Crystal & Symmetry & Method & Plasma frequency [eV] \\
\hline
HfPtAu6 & C2/m & ML-DFT (r2SCAN) & 4.6 \\